Values estimated by a neural network for real and hypothetical materials (not calculations).

With ML-r²SCAN+rVV10, we obtain for amorphous Ge22Te25Se53 (remark: a learned potential made the glass) a mass density (ρ) of 4.58 g/cm3.
With ML-r²SCAN+rVV10, we obtain for glassy Si$_{0.48}$Te$_{0.31}$Sb$_{0.21}$ (remark: a learned potential made the glass) a mass density (ρ) of 4.45 g/cm3.
Calculations on glassy silicon hafnium oxynitride (Hf/(Si+Hf) = 0.26, N/(N+O) = 0.48) with ML-r²SCAN+rVV10 (remark: a learned potential made the glass) yield a mass density (ρ) of 4.66 g/cm3.
Calculations on glassy B$_{0.62}$Ta$_{0.17}$Bi$_{0.12}$Zn$_{0.09}$O$_{1.62}$ with ML-r²SCAN+rVV10 (remark: a learned potential made the glass) yield a mass density (ρ) of 4.70 g/cm3.
With ML-r²SCAN+rVV10, we obtain for glassy Ge$_{0.4}$Te$_{0.37}$S$_{0.23}$ (remark: a learned potential made the glass) a mass density (ρ) of 4.67 g/cm3.
With ML-r²SCAN+rVV10, we obtain for glassy Al$_{0.4}$Ta$_{0.38}$Ti$_{0.22}$O$_{1.99}$ (remark: a learned potential made the glass) a mass density (ρ) of 5.52 g/cm3.
Calculations on melt-quenched amorphous Fe$_{0.69}$Co$_{0.15}$Nb$_{0.09}$Zr$_{0.07}$ with ML-DFT-r2SCAN (remark: a learned potential made the glass) yield a mass density (ρ) of 7.88 g/cm3.
Calculations on amorphous Fe52Al28Hf20 oxide with ML-r²SCAN+rVV10 (remark: a learned potential made the glass) yield a mass density (ρ) of 5.84 g/cm3.
Calculations on amorphous Ta82Al18 oxide with ML-r²SCAN+rVV10 (remark: a learned potential made the glass) yield a mass density (ρ) of 6.92 g/cm3.
With ML-DFT-r2SCAN, we obtain for melt-quenched amorphous Co$_{0.65}$B$_{0.3}$Hf$_{0.05}$ (remark: a learned potential made the glass) a mass density (ρ) of 8.77 g/cm3.
With ML-r²SCAN+rVV10, we obtain for amorphous Ge30Sb37Ga9Te24 (remark: a learned potential made the glass) a mass density (ρ) of 5.72 g/cm3.
Calculations on glassy Se$_{0.55}$Te$_{0.36}$Zr$_{0.09}$ with ML-r²SCAN+rVV10 (remark: a learned potential made the glass) yield a mass density (ρ) of 5.00 g/cm3.
Calculations on glassy Se$_{0.48}$Te$_{0.31}$Y$_{0.12}$Ga$_{0.09}$ with ML-r²SCAN+rVV10 (remark: a learned potential made the glass) yield a mass density (ρ) of 5.13 g/cm3.
With ML-DFT-r2SCAN, we obtain for glassy Co$_{0.65}$B$_{0.24}$Fe$_{0.06}$Te$_{0.05}$ (remark: a learned potential made the glass) a mass density (ρ) of 8.13 g/cm3.
With ML-r²SCAN+rVV10, we obtain for glassy Al$_{0.56}$Ti$_{0.31}$P$_{0.09}$La$_{0.04}$O$_{1.75}$ (remark: a learned potential made the glass) a mass density (ρ) of 3.48 g/cm3.
With ML-r²SCAN+rVV10, we obtain for amorphous C58Ca42 oxide (remark: a learned potential made the glass) a mass density (ρ) of 3.15 g/cm3.
Calculations on amorphous Al41Fe39Hf20 oxide with ML-r²SCAN+rVV10 (remark: a learned potential made the glass) yield a mass density (ρ) of 5.56 g/cm3.
With ML-r²SCAN+rVV10, we obtain for amorphous Ti17Si17Se66 (remark: a learned potential made the glass) a mass density (ρ) of 3.74 g/cm3.
With ML-r²SCAN+rVV10, we obtain for amorphous Si65Co26P5Ti4 oxide (remark: a learned potential made the glass) a mass density (ρ) of 2.72 g/cm3.
Calculations on glassy La$_{0.6}$B$_{0.24}$Zr$_{0.16}$O$_{1.58}$ with ML-r²SCAN+rVV10 (remark: a learned potential made the glass) yield a mass density (ρ) of 5.58 g/cm3.
Calculations on glassy Zn$_{0.65}$Si$_{0.18}$Sn$_{0.17}$O$_{1.35}$ with ML-r²SCAN+rVV10 (remark: a learned potential made the glass) yield a mass density (ρ) of 5.17 g/cm3.
Calculations on glassy hafnium aluminum oxynitride (Al/(Hf+Al) = 0.08, N/(N+O) = 0.43) with ML-r²SCAN+rVV10 (remark: a learned potential made the glass) yield a mass density (ρ) of 9.66 g/cm3.
Calculations on glassy Hf$_{0.62}$Ti$_{0.2}$La$_{0.18}$O$_{1.91}$ with ML-r²SCAN+rVV10 (remark: a learned potential made the glass) yield a mass density (ρ) of 7.82 g/cm3.
Calculations on glassy silicon boron aluminum strontium oxynitride (B/(Si+B+Al+Sr) = 0.18, Al/(Si+B+Al+Sr) = 0.11, Sr/(Si+B+Al+Sr) = 0.09, N/(N+O) = 0.38) with ML-r²SCAN+rVV10 (remark: a learned potential made the glass) yield a mass density (ρ) of 2.76 g/cm3.